# Estimates from a network trained on simulations for possibly hypothetical materials

Task: estimate the ML-r²SCAN result for Ca2LaW2O12As (I41/a).
Answer: vibrational free energy F_vib at T = 1000 K -222 meV atom⁻¹

Task: estimate the ML-r²SCAN result for copper iron selenide (Cu3FeSe4) (P-43m).
Answer: vibrational free energy F_vib at T = 1000 K -426 meV atom⁻¹